{"compound": "Ca-La-Sn compound CaLaSn2", "space_group": "Pmc21, orthorhombic", "method": "ML-r²SCAN", "enthalpy of formation [eV/atom]": -0.83}
{"compound": "HfZr2Sn2", "space_group": "P4/mbm", "method": "ML-r²SCAN", "enthalpy of formation [eV/atom]": -0.50}